{"formula": "nickel orthotitanate (Ni2TiO4)", "sg": "P4322, #95", "xc": "ML-r2SCAN", "ε_s": 16.4}
{"formula": "GeSiTeSe glass (atomic ratio Ge:Si:Te:Se = 38:13:27:22)", "xc": "ML-r2SCAN", "remark": "a learned potential made the glass", "ε(0)": 18.5}